# Values estimated by a neural network

WSeO6 [Imma] by ML-r2SCAN+U → estimated band-gap energy 2.0 eV
Na3CeU2Se6 [C2/m] by ML-r2SCAN+rVV10 → estimated band-gap energy 0.1 eV
Hf23N24 [R-3m] by ML-r2SCAN+rVV10 → estimated band-gap energy 0.0 eV
Ni3PdGe4 [Pm] by ML-r²SCAN → estimated band-gap energy 0.0 eV
Ag4AsSe5 [I4] by ML-r²SCAN → estimated band-gap energy 0.0 eV
RbYZnS3 [Cmcm] by ML-r2SCAN+rVV10 → estimated band-gap energy 3.1 eV
Na4UTlRhS2O13 [P21] by ML-r2SCAN+U+rVV10 → estimated band-gap energy 1.5 eV
Zr4Mn2In5 [P2/m] by ML-r²SCAN → estimated band-gap energy 0.0 eV
Ca2YMgS4 [P2/m] by ML-r²SCAN → estimated band-gap energy 0.0 eV
Sr3Ca3In6Fe8Pt4 [R-3m] by ML-r²SCAN → estimated band-gap energy 0.0 eV
CaZr20Nb6N27 [Fm-3m] by ML-GGA-PBEsol → estimated band-gap energy 0.0 eV
VFeIr5C4 [Pm] by ML-r²SCAN → estimated band-gap energy 0.0 eV
Ba2(SO4)2·H2O [P21] by ML-r²SCAN → estimated band-gap energy 6.3 eV
Al7As [P4/mmm] by ML-r2SCAN+rVV10 → estimated band-gap energy 0.0 eV
Ba3TiAs4 [Pnma] by ML-r2SCAN+rVV10 → estimated band-gap energy 0.8 eV
Mg5Ga6 [P2] by ML-r²SCAN → estimated band-gap energy 0.0 eV